Output of a DFT surrogate (not first-principles results)

| compound | space group | theory | electronic part of the relative permittivity (εel) |
|---|---|---|---|
| Ta2Co3O8 | P-6, No. 174 | ML-r²SCAN+U and HSE06 | 4.35 |